A fitted model's guesses.

In3Si6PtF2 in R3m, no. 160
functional: ML-r2SCAN
phonon-limited resistivity at 300 K: 52 μΩ cm